However they are worded, all statements below give machine-learned estimates of the named method's results, not calculations or measurements. Some random noise has been added.

The predicted segregation energy per atom (most stable interface position minus a position inside the semiconductor) for the C_Si substitutional defect in the interfacial region of Nb/Si(110) (remark: an idealized interface), using ML-estimated r2SCAN, is -1.70 eV.
When the complex formed when a single O interstitial joins the vacancy-dopant cluster Se4V in diamond cubic Si (Fd-3m) is treated with ML-estimated HSE06, the neutral-interstitial binding energy is about 1.3 eV.
Applied to one Fe atom in an interstitial position located at the Ge(111)/PtGe₂ boundary (remark: an idealized interface), ML-estimated r2SCAN gives the segregation energy (energy change on moving the dopant from inside the semiconductor to its most stable interface site) as -2.33 eV.
Result for Au on B's site next to F on As's site in cubic BAs (F-43m), ML-estimated HSE06 level, pairing energy for neutral defects (isolated defects minus complex): about 2.79 eV.
The work of separation (relaxed separated slabs minus the joined interface, per unit area, with the impurity on its preferred side) obtained with ML-estimated r2SCAN for Ca(111) in contact with N-terminated Ta₂N(112̄1) (ε-Fe2N structure) across an interface containing 2.0e14 atoms/cm² of C (remark: not checked against measurements) is about 1.5 J m-2.
